Machine-learning estimates, not calculations

Q: What does estimated r2SCAN+rVV10 give for NbGa3(101) on a Ta2N(11-2-1) substrate?
A: The work of separation is 3.56 J/m².

Task: estimate the estimated r2SCAN+rVV10 result for P-6m2 NbN(10-10) on I-42m Ag2BaGeS4(110) (remark: this method failed a lab check: work of separation).
Answer: work of separation 0.7 J/m²

Q: What does estimated r2SCAN+rVV10 give for a K(110)/CaO(110) stack (remark: this method failed a lab check: a work of adhesion's change between two substrates)?
A: The work of separation is 0.63 J/m².

Q: What does estimated r2SCAN+rVV10 give for Cmcm YGe3(010) on P4/mmm CuAu(001)?
A: The work of separation is 2.92 J/m².

Q: What does estimated r2SCAN+rVV10 give for P42/mnm Ti2N(110) on I4/mmm NbGa3(112)?
A: The work of separation is 3.48 J/m².

Q: What does estimated r2SCAN+rVV10 give for AgScSe2(10-10) on a HfO2(001) [Pbca] substrate?
A: The work of separation is 1.2 J/m².

Q: What does estimated r2SCAN+rVV10 give for ScB2(11-20) on a PtSn(10-10) substrate?
A: The work of separation is 2.79 J/m².

Q: What does estimated r2SCAN+rVV10 give for a Fe(110)/SrF2(110) stack (remark: this method failed a lab check: a work of adhesion's change between two substrates)?
A: The work of separation is 0.63 J/m².

Task: estimate the estimated r2SCAN+rVV10 result for HfB12(111) on a FeSn(0001) substrate.
Answer: work of separation 5.19 J/m²

Task: estimate the estimated r2SCAN+rVV10 result for Pnma IrGe(001) on P63mc MgTe(10-10) (remark: this method failed a lab check: work of separation).
Answer: work of separation 0.94 J/m²

Task: estimate the estimated r2SCAN+rVV10 result for CuAlS2(110) on a RbCaF3(110) substrate.
Answer: work of separation 1 J/m²

Q: What does estimated r2SCAN+rVV10 give for Ir(110) on a Cu3Sn(100) substrate?
A: The work of separation is 3.92 J/m².

Task: estimate the estimated r2SCAN+rVV10 result for NiSi(001) on a Bi2Se3(0001) substrate (remark: this method failed a lab check: work of separation).
Answer: work of separation 0.65 J/m²

Q: What does estimated r2SCAN+rVV10 give for Pnma PdSi(011) on Pm-3m ThRh3(110)?
A: The work of separation is 4.3 J/m².

Q: What does estimated r2SCAN+rVV10 give for a Rh(111)/B-terminated AlB2(0001) stack (remark: this method has passed no lab check, and failed one on pairs that react)?
A: The work of separation is 4.31 J/m².

Task: estimate the estimated r2SCAN+rVV10 result for Bi3Se4(0001) on a PdCu3(111) substrate.
Answer: work of separation 1.63 J/m²

Q: What does estimated r2SCAN+rVV10 give for Ti3InN(111) on a Ni(100) substrate?
A: The work of separation is 4.76 J/m².

Q: What does estimated r2SCAN+rVV10 give for TiN(100) on a CuBSe2(110) substrate (remark: this method failed a lab check: work of separation)?
A: The work of separation is 0.64 J/m².

Task: estimate the estimated r2SCAN+rVV10 result for NiMnSb(100) on a ZnP2(001) substrate (remark: this method failed a lab check: work of separation).
Answer: work of separation 1.75 J/m²

Task: estimate the estimated r2SCAN+rVV10 result for KCl(110) on a GaSb(110) substrate.
Answer: work of separation 0.45 J/m²

Task: estimate the estimated r2SCAN+rVV10 result for ZrSiS(001) on a monoclinic HfO2(10-1) substrate (remark: this method failed a lab check: work of separation).
Answer: work of separation 0.74 J/m²

Q: What does estimated r2SCAN+rVV10 give for PtSe2(0001) on a Sc2Se3(001) substrate (remark: this method failed a lab check: work of separation)?
A: The work of separation is 0.36 J/m².

Task: estimate the estimated r2SCAN+rVV10 result for HfW2(110) on a GdNbO4(010) substrate (remark: this method failed a lab check: work of separation).
Answer: work of separation 2 J/m²

Q: What does estimated r2SCAN+rVV10 give for YAg(110) on a V(111) substrate?
A: The work of separation is 3.06 J/m².